# Properties predicted by machine learning for materials that may not exist

ML-r2SCAN with HSE06's shift gives amorphous Sc47Nb31Mn22 oxide (remark: a learned potential made the glass; this method failed a lab check) a refractive index n at λ = 633 nm of 2.146.

ML-r2SCAN with HSE06's shift gives amorphous Sn59Ga33Ni8 oxide (remark: a learned potential made the glass; this method failed a lab check) a refractive index n at λ = 633 nm of 2.033.

ML-r2SCAN with HSE06's shift gives amorphous Al47Si39Zr14 oxide (remark: a learned potential made the glass; this method failed a lab check) a refractive index n at λ = 633 nm of 1.666.

ML-r2SCAN with HSE06's shift gives 69.3GeO2-30.7In2O3 glass (mol%) (remark: a learned potential made the glass; this method failed a lab check) a refractive index n at λ = 633 nm of 1.923.